Formula  Space group  Functional  Plasma frequency [eV]
PtTe5  P21/m, monoclinic  ML-r2SCAN  2.77
Al2MgLa  P4/mmm, tetragonal  ML-r2SCAN  4.49